Approximate values from a learned model (not calculations)

ML-r²SCAN+rVV10 with HSE06 band edges run on Cu (100)/1L-GeS (remark: this method failed a lab check) finished: n-type barrier height = 0.9 eV
ML-r2SCAN run on amorphous La61Si36Al3 oxide (remark: a learned potential made the glass) finished: static dielectric constant ε0 = 17